Surrogate-model predictions

Formula  Symmetry  Case  Functional  Remark  Result
α-quartz silica  -  Ge–Li defect pair (Ge(Si)–Li(i))  surrogate DFT-HSE06  shallow levels aren't counted  transition level ε(+1/-1) measured from the VBM 5.45 eV
rutile germania  P4_2/mnm, #136  As–C defect pair (As(Ge)–C(Ge))  ML-predicted DFT-HSE06  -  pair binding energy for (As(Ge)-C(Ge))^{+2} from As(Ge)^{+1} + C(Ge)^{+1} (isolated defects minus complex) 0.09 eV
wurtzite gallium nitride  -  Cu–N defect pair (Cu(i)–N(i))  ML-predicted DFT-HSE06  shallow levels aren't counted  transition level ε(+1/0) measured from the VBM 1.8 eV
Pt  Fm-3m  Re migration by the vacancy mechanism, fcc, on Pt's site, paired with a vacancy of Pt  surrogate DFT-r2SCAN  -  migration barrier 1.69 eV
hafnon (hafnium silicate)  -  Al–Cd defect pair (Al(Si)–Cd(Si))  ML-estimated DFT-HSE06  shallow levels aren't counted  transition level ε(-2/-3) measured from the VBM 2.33 eV
alpha-Al2O3  R-3c  Ge on Al's site next to interstitial Co  ML-estimated DFT-HSE06  -  pair binding energy for (Ge(Al)-Co(i))^{0} from Ge(Al)^{-1} + Co(i)^{+1} (isolated defects minus complex) 1.26 eV
baddeleyite-type hafnia  -  Be–Sr defect pair (Be(Hf)–Sr(Hf))  ML-estimated DFT-HSE06  -  pair binding energy for (Be(Hf)-Sr(Hf))^{-2} from Be(Hf)^{0} + Sr(Hf)^{-2} (isolated defects minus complex) 1.88 eV
tetragonal rutile tin dioxide  -  As–Sr defect pair (As(O)–Sr(Sn))  ML-predicted DFT-HSE06  -  pair binding energy for (As(O)-Sr(Sn))^{-1} from As(O)^{+1} + Sr(Sn)^{-2} (isolated defects minus complex) 1.37 eV
beta-Ga2O3  C2/m  Ge on Ga's site next to interstitial Cr  estimated DFT-HSE06  -  pair binding energy for (Ge(Ga)-Cr(i))^{+4} from Ge(Ga)^{+1} + Cr(i)^{+3} (isolated defects minus complex) -1.15 eV
zincblende indium phosphide  F-43m, #216  vacancy–C defect pair (V(In)–C(i))  surrogate DFT-HSE06  shallow levels aren't counted  transition level ε(+1/0) measured from the VBM 0.5 eV
silicon-I  -  Zn–Cl defect pair (Zn(Si)–Cl(i))  estimated DFT-HSE06  -  pair binding energy for (Zn(Si)-Cl(i))^{-1} from Zn(Si)^{-2} + Cl(i)^{+1} (isolated defects minus complex) 1.51 eV
monoclinic zirconium dioxide  P2_1/c, #14  Na–Ta defect pair (Na(Zr)–Ta(Zr))  estimated DFT-HSE06  -  pair binding energy for neutral defects (isolated defects minus complex) 4.73 eV
C (carbon)  Fd-3m, #227  Sn–Fe defect pair (Sn(C)–Fe(i))  ML-DFT-HSE06  shallow levels aren't counted  transition level ε(+2/+1) measured from the VBM 1.04 eV
bixbyite indium(III) oxide  -  Fe–N defect pair (Fe(In)–N(O))  surrogate DFT-HSE06  -  pair binding energy for neutral defects (isolated defects minus complex) 0.35 eV
3C-silicon carbide  F-43m, #216  B–Cl defect pair (B(Si)–Cl(i))  surrogate DFT-HSE06  -  pair binding energy for (B(Si)-Cl(i))^{+1} from B(Si)^{0} + Cl(i)^{+1} (isolated defects minus complex) 1.74 eV
beta-silicon nitride  -  Sn–vacancy defect pair (Sn(Si)–V(Si))  estimated DFT-HSE06  -  pair binding energy for (Sn(Si)-V(Si))^{0} from Sn(Si)^{0} + V(Si)^{0} (isolated defects minus complex) 0.92 eV
rutile (titanium dioxide)  -  Se–Sn defect pair (Se(O)–Sn(Ti))  ML-predicted DFT-HSE06  -  pair binding energy for (Se(O)-Sn(Ti))^{+2} from Se(O)^{+2} + Sn(Ti)^{0} (isolated defects minus complex) -0.1 eV
HfZrO4  Pc  Ca on Hf's site next to Si on Hf's site, an ordered alloy  ML-estimated DFT-HSE06  -  pair binding energy for (Ca(Hf)-Si(Hf))^{-4} from Ca(Hf)^{-2} + Si(Hf)^{-2} (isolated defects minus complex) -0.25 eV
GaP  F-43m  Re migration by the interstitial mechanism, zinc-blende, charge 0  ML-predicted DFT-r2SCAN  -  migration barrier 1.06 eV
cubic boron arsenide  -  Mg–O defect pair (Mg(B)–O(i))  ML-predicted DFT-HSE06  shallow levels aren't counted  transition level ε(0/-1) measured down from the CBM 1.72 eV
zincblende zinc selenide  -  Ca–F defect pair (Ca(Zn)–F(i))  surrogate DFT-HSE06  -  pair binding energy for EF at midgap (isolated defects minus complex) 0.39 eV
InGaZnO4 (IGZO)  P2/m, #10  complex formed by In-site Ge and an interstitial vanadium atom, atomically ordered alloy  estimated DFT-HSE06  shallow levels aren't counted  transition level ε(+3/+2) measured down from the CBM 0.91 eV
diamond-cubic germanium  -  Cl–Cr defect pair (Cl(i)–Cr(i))  ML-predicted DFT-HSE06  -  pair binding energy for (Cl(i)-Cr(i))^{0} from Cl(i)^{0} + Cr(i)^{0} (isolated defects minus complex) 0.93 eV
wurtzite beryllium oxide  P6_3mc, #186  F–In defect pair (F(O)–In(Be))  surrogate DFT-HSE06  -  pair binding energy for (F(O)-In(Be))^{-2} from F(O)^{-1} + In(Be)^{-1} (isolated defects minus complex) 2.9 eV
B4 zinc oxide  -  Mg–Sb defect pair (Mg(Zn)–Sb(Zn))  ML-predicted DFT-HSE06  -  pair binding energy for neutral defects (isolated defects minus complex) 0.05 eV
ceria (cerium dioxide)  Fm-3m, #225  Be–In defect pair (Be(Ce)–In(Ce))  surrogate DFT-HSE06  -  pair binding energy for (Be(Ce)-In(Ce))^{-3} from Be(Ce)^{-2} + In(Ce)^{-1} (isolated defects minus complex) 0.16 eV
zincblende cadmium telluride  F-43m, #216  N–Cu defect pair (N(Te)–Cu(i))  surrogate DFT-HSE06  -  pair binding energy for EF at the VBM (isolated defects minus complex) 0.57 eV
wurtzite aluminum nitride  -  C–Mn defect pair (C(N)–Mn(Al))  ML-DFT-HSE06  -  pair binding energy for (C(N)-Mn(Al))^{+5} from C(N)^{+3} + Mn(Al)^{+2} (isolated defects minus complex) 0.26 eV
MgO (magnesium oxide)  Fm-3m, #225  C–Li defect pair (C(O)–Li(Mg))  estimated DFT-HSE06  shallow levels aren't counted  transition level ε(0/-1) measured from the VBM 3.05 eV
zincblende boron nitride  -  Pd hopping between interstitial positions, q=+1  surrogate DFT-HSE06  -  migration barrier 1 eV
CaF2  Fm-3m  Cl on F's site next to interstitial H  surrogate DFT-HSE06  -  pair binding energy for (Cl(F)-H(i))^{-1} from Cl(F)^{0} + H(i)^{-1} (isolated defects minus complex) 0.25 eV
C-type yttria  -  C–Zr defect pair (C(O)–Zr(Y))  ML-predicted DFT-HSE06  shallow levels aren't counted  transition level ε(+5/+3) measured from the VBM 2.38 eV